* Bi3Y5O12 in P1: ML-r2SCAN electron-polaron mass m_pol 3.71 m_e
* Li8TcO6 in R-3: ML-r2SCAN electron-polaron mass m_pol 10.9 m_e
* K2CdSb(SeH)Se3 in P-421m: ML-r2SCAN+rVV10 and r2SCAN electron-polaron mass m_pol 0.74 m_e
* Ga23Sn2As23 in Pmm2: ML-r2SCAN+rVV10 and r2SCAN electron-polaron mass m_pol 0.151 m_e
* Mg5Se4S in R3m: ML-r2SCAN+rVV10 and r2SCAN electron-polaron mass m_pol 0.264 m_e
* Ba2Ca3O5 in I4/mmm: ML-r2SCAN electron-polaron mass m_pol 1.38 m_e
* CaBiGa3S7 in P1: ML-r2SCAN electron-polaron mass m_pol 1.44 m_e
* strontium zinc oxide (SrZnO2) in P-31c: ML-r2SCAN electron-polaron mass m_pol 0.52 m_e
* CaAl2(PO4)2F2 in P212121: ML-r2SCAN electron-polaron mass m_pol 0.99 m_e
* LaBiSe3 in C2: ML-r2SCAN+rVV10 and r2SCAN electron-polaron mass m_pol 0.57 m_e
* aluminum tribromide (AlBr3) in C2/m: ML-r2SCAN+rVV10 and r2SCAN electron-polaron mass m_pol 0.99 m_e
* Y5RbS8 in Fdd2: ML-r2SCAN electron-polaron mass m_pol 1.22 m_e
* BaMg2Al2N4 in Cm: ML-r2SCAN electron-polaron mass m_pol 1.15 m_e
* BiPSe3 in R3m: ML-r2SCAN+rVV10 and r2SCAN electron-polaron mass m_pol 0.235 m_e
* Li2IrBr6 in P42/mnm: ML-r2SCAN electron-polaron mass m_pol 2.41 m_e
* Mg3GeSeO8 in Pbcn: ML-r2SCAN electron-polaron mass m_pol 0.69 m_e
* laurionite-type lead hydroxyiodide: ML-r2SCAN electron-polaron mass m_pol 1.52 m_e
* Te2MoO7 in Pmn21: ML-r2SCAN+rVV10 and r2SCAN electron-polaron mass m_pol 5.5 m_e
* thallium orthosilicate (Tl4SiO4) in P21/c: ML-r2SCAN electron-polaron mass m_pol 0.77 m_e
* SrPbS2 in P4/mmm: ML-r2SCAN electron-polaron mass m_pol 0.214 m_e
* La3Sc3SO8 in Ia-3: ML-r2SCAN electron-polaron mass m_pol 1.25 m_e
* YAuSe3 in P21/m: ML-r2SCAN+rVV10 and r2SCAN electron-polaron mass m_pol 0.53 m_e
* CaCd(AsO4)(OH) in C2/c: ML-r2SCAN electron-polaron mass m_pol 0.63 m_e
* YAgO2 in Pnma: ML-r2SCAN electron-polaron mass m_pol 0.81 m_e